Properties predicted by machine learning for real and hypothetical materials (not first-principles results)

ML-DFT (r2SCAN) run on CuMg3Sc2 (I41/amd) finished: interband ε2 (1.5 eV) = 19.3
ML-DFT (r2SCAN) run on EuFeZn (Imma) finished: interband ε2 (1.5 eV) = 24.0
ML-DFT (r2SCAN) run on PtSrZn (Pnma) finished: interband ε2 (1.5 eV) = 17.0
ML-DFT (r2SCAN) run on Ni3Tc (Pm-3m) finished: interband ε2 (1.5 eV) = 45.9